GaSiAsSe (C2/m) by ML-HSE06 with spin-orbit coupling where it matters, over all directions → electron effective mass 0.36 m_e
amorphous Y-Si-Ba-Bi-O (cation ratio Y:Si:Ba:Bi = 34:34:17:15) by ML-r²SCAN with HSE06's shift (remark: a learned potential made the glass; this method failed a lab check) → estimated Tauc gap 4.37 eV
amorphous SiO2/HfO2 with an oxide layer of 75% Ce and 25% Zr by ML-r2SCAN meta-GGA (remark: a learned potential made the glass; this method failed a lab check; the HfO2 is largely crystalline) → threshold shift -0.440 V
Ba2In3SbPd4 (I-43m), neutral vacancy on the In sublattice (V(In)), In-rich growth conditions by ML-r2SCAN meta-GGA → formation energy 1.57 eV
CsFeCOCl4 (P-1), (100) surface plane, from the bulk band edges by ML-r²SCAN+rVV10 → ionization potential 6.43 eV
cubic lanthanum monosulfide (100) on top of trigonal zirconium diselenide (0001) by ML-r²SCAN+rVV10 with HSE06 band edges (remark: this method failed a lab check) → electron barrier 0.15 eV
Ta2O3 (Cmcm) by ML-r2SCAN meta-GGA → bulk modulus 249 GPa
Li4CrPaO6 (C2) by ML-GW (G₀W₀@r²SCAN) → estimated band gap 4.65 eV